These calculated values have been blurred a little, so none is exact

Compound, Symmetry, Case, Theory, Result
HfZrO4, Pc, "Al on the Hf site next to a H interstitial, an ordered alloy", approximate HSE06, binding energy (attraction positive) for Al_Hf(-1) + H_i(-1) → Al_Hf–H_i(-2) -0.03 eV
β-Ga2O3, -, Al on the Ga site paired with Be at a Ga site, approximate HSE06, binding energy (attraction positive) for Al_Ga(0) + Be_Ga(-1) → Al_Ga–Be_Ga(-1) 0.01 eV